# Properties predicted by machine learning for known or invented materials

ML-r²SCAN+rVV10 with HSE06 band edges run on bismuth(011̄2) contact to single-layer zirconium diselenide (remark: this method failed a lab check) finished: electron barrier = 0.24 eV
ML-r²SCAN+rVV10 with HSE06 band edges run on tungsten(111) contact to single-layer tungsten diselenide (remark: this method failed a lab check) finished: electron barrier = 0.70 eV
ML-r²SCAN+rVV10 with HSE06 band edges run on ruthenium aluminide (110) contact to single-layer tungsten disulfide (remark: this method failed a lab check) finished: electron barrier = 0.84 eV
ML-r²SCAN+rVV10 with HSE06 band edges run on iron(110) contact to single-layer germanium selenide (remark: this method failed a lab check) finished: electron barrier = 1.00 eV
ML-r²SCAN+rVV10 with HSE06 band edges run on PdBi₂ contact to single-layer α-In₂Se₃ (tetrahedral indium down) (remark: this method failed a lab check) finished: electron barrier = 0.13 eV
ML-r²SCAN+rVV10 with HSE06 band edges run on PdBi₂ contact to single-layer platinum disulfide (remark: this method failed a lab check) finished: electron barrier = 0.61 eV
ML-r²SCAN+rVV10 with HSE06 band edges run on tantalum disulfide contact to single-layer bismuth oxyiodide (remark: this method failed a lab check) finished: electron barrier = 1.22 eV
ML-r²SCAN+rVV10 with HSE06 band edges run on zinc(0001) contact to single-layer molybdenum diselenide (remark: this method failed a lab check) finished: electron barrier = 0.57 eV
ML-r²SCAN+rVV10 with HSE06 band edges run on nickel ditelluride contact to single-layer bismuth oxybromide (remark: this method failed a lab check) finished: electron barrier = -0.15 eV
ML-r²SCAN+rVV10 with HSE06 band edges run on titanium(112̄0) contact to single-layer hafnium disulfide (remark: this method failed a lab check) finished: electron barrier = 0.60 eV
ML-r²SCAN+rVV10 with HSE06 band edges run on scandium(0001) contact to single-layer platinum diselenide (remark: this method failed a lab check) finished: electron barrier = 1.38 eV
ML-r²SCAN+rVV10 with HSE06 band edges run on zirconium ditelluride contact to single-layer hafnium disulfide (remark: this method failed a lab check) finished: electron barrier = 0.29 eV